Surrogate-model predictions

Within ML-predicted hybrid DFT (HSE06), Sr on Zr's site next to Sr on Zr's site in HfZrO4 [Pc] (an ordered alloy) (remark: shallow levels aren't counted) is found to have a (-2/-4) CTL above the VBM of 1.71 eV.

Vacancy-assisted diffusion of substitutional cadmium on gallium sites in gallium oxide (Ga2O3) [C2/m] (β-phase, charge state -4) was studied in ML-hybrid DFT (HSE06), where its migration barrier equals 2.02 eV.

Within ML-predicted hybrid DFT (HSE06), the boron–phosphorus complex (B_In–P_In) in zinc-blende indium phosphide is found to have a pairing energy ((B_In-P_In)^{•} formed from B_In^{×} + P_In^{•}, positive if bound) of 0.12 eV.

Within ML-hybrid DFT (HSE06), the lanthanum–lanthanum complex (La_W–La_W) in 2H-tungsten disulfide (remark: shallow levels aren't counted) is found to have an acceptor ionization energy (0/-1) of 0.67 eV.

Within surrogate hybrid DFT (HSE06), the calcium–cobalt complex (Ca_Hf–Co_i) in monoclinic hafnium oxide [P2_1/c] is found to have a pairing energy ((Ca_Hf-Co_i)^{••} formed from Ca_Hf^{×} + Co_i^{••}, positive if bound) of 1.1 eV.

The fluorine–hydrogen complex (F_Si–H_i) in zinc-blende SiGe [F-43m] (ordered alloy phase) was studied in ML-predicted hybrid DFT (HSE06) (remark: shallow levels aren't counted), where its acceptor ionization energy (0/-1) equals 0.97 eV.

Interstitial indium diffusion in cadmium telluride (CdTe) [F-43m] (zinc-blende, charge state +3) was studied in ML-estimated DFT (r2SCAN), where its migration barrier equals 0.95 eV.

Within estimated hybrid DFT (HSE06), the arsenic–vacancy complex (As_N–V_N) in 2H-aluminum nitride is found to have a pairing energy (Fermi level at the valence band maximum, positive if bound) of -1.37 eV.

Within ML-hybrid DFT (HSE06), the iron–hafnium complex (Fe_Ti–Hf_Sr) in tetragonal strontium titanate (remark: shallow levels aren't counted) is found to have a (0/-1) CTL below the CBM of 0.08 eV.

The strontium–sodium complex (Sr_W–Na_i) in 2H-tungsten diselenide was studied in ML-estimated hybrid DFT (HSE06) (remark: shallow levels aren't counted), where its (-1/-2) CTL above the VBM equals 0.88 eV.

Within surrogate DFT (r2SCAN), vacancy-assisted diffusion of substitutional iodine on silicon sites in silicon carbide (SiC) [P6_3mc] (4H, charge state -1) is found to have a migration barrier of 4.76 eV.

Within ML-predicted DFT (r2SCAN), interstitial platinum diffusion in lithium tantalate (LiTaO3) [R3c] (rhombohedral, charge state +4) is found to have a migration barrier of 3.25 eV.

Within ML-hybrid DFT (HSE06), vacancy-assisted diffusion of substitutional magnesium on zirconium sites in zirconia (ZrO2) [P4_2/nmc] (tetragonal, charge state -6) is found to have a migration barrier of 2.67 eV.

Within estimated hybrid DFT (HSE06), B incorporated on the Zn sublattice next to Al incorporated on the Ga sublattice in monoclinic IGZO [#10] (alloy in an ordered configuration) is found to have a pairing energy (neutral pair from neutral constituents, positive if bound) of 0.03 eV.

Within estimated DFT (r2SCAN), interstitial sulfur diffusion in gallium phosphide (GaP) [F-43m] (zinc-blende, charge state -2) is found to have a migration barrier of 1.14 eV.

Within ML-predicted hybrid DFT (HSE06), the copper–iron complex (Cu_Mg–Fe_i) in magnesium oxide (MgO) [Fm-3m] (remark: shallow levels aren't counted) is found to have an acceptor ionization energy (0/-1) of 5.39 eV.